Approximate values from a learned model (not calculations)

TaTi10Ga2N6 (space group #47), neutral V_{N}, N-rich | ML-r²SCAN | E_form 3.60 eV